Learned estimates of DFT results for materials that may not exist (not calculations)

NaRuO3 [R-3, #148] / ML-r2SCAN meta-GGA / highest longitudinal phonon frequency at gamma 693 cm-1
Y(IO3)3 [P21/c] / ML-HSE06 hybrid DFT / estimated band gap with spin-orbit coupling 4.96 eV
Al8Ga4P3 [Imma, #74] / ML-r2SCAN meta-GGA / interband ε2 (5 eV) 6.63
Cr3Hf3PdTe2 [P-62m, #189] / ML-r2SCAN meta-GGA / reflectance (dip in reflectance) 44.1 %